Neural-network predictions for materials that may not exist (not calculations).

[ML-DFT (r2SCAN)] CuCd2ScS4 in I-42m: electronic permittivity by r2SCAN = 6.20
[ML-DFT (r2SCAN)] Ba2CeO4 in I-43m: electronic permittivity = 4.33
[ML-hybrid DFT (HSE06)] TaGaO4 in #13: electronic permittivity = 4.35
[ML-DFT (r2SCAN)] RbHClF in #46: electronic permittivity by r2SCAN = 2.11
[ML-hybrid DFT (HSE06)] Nb2SnTi3O13 in #10: electronic permittivity = 5.26
[ML-DFT (r2SCAN)] Nd3Rb3Te4Se2 in #166: electronic permittivity by r2SCAN = 5.68
[ML-hybrid DFT (HSE06)] Sr3Ra3Te4P4Se4S8 in #2: electronic permittivity = 5.38
[ML-DFT (r2SCAN)] TiSiON2 in #4: electronic permittivity = 6.48